Surrogate-model predictions for materials that may not exist.

AgCd₂GaS₄ (100) on molybdenum diselenide (0001), fit 2; ML-r2SCAN+rVV10 with HSE06 band edges; barrier height for holes going from the film to the substrate -1.09 eV
Ti2TaGe (P42/mmc), (001) surface; ML-DFT-r2SCAN; specific surface energy 2.05 J m⁻²
Pb3MgSe2S2 (Pca21); ML-DFT-r2SCAN; electron effective mass m* 0.32 m₀
Nb3Ga2 on AlGaSb2(110); ML-r2SCAN with HSE06 band edges (remark: this method failed a lab check); E_c − E_F at the interface 0.40 eV
Pb₇ZnPt₁₂O₃₂ (111) (#8); ML-r2SCAN+rVV10; specific surface energy 1.28 J m⁻²
amorphous SiO2/HfO2 with an oxide layer of 50% Pb and 50% Tm; ML-DFT-r2SCAN (remark: a learned potential made the glass; this method failed a lab check; the HfO2 is largely crystalline); ΔVt -0.615 V
Zr₂Cr₄Ge₅ (#72), Cr_Zr + Zr_Cr antisite pair, charge: 0; ML-DFT-r2SCAN; total energy change on exchanging the positions of two nearby atoms 1.19 eV
SrZn2Sb2 (P-3m1); ML-r2SCAN+rVV10 (remark: without LO-TO splitting); maximum zone-center phonon frequency (no LO-TO splitting) 174 cm-1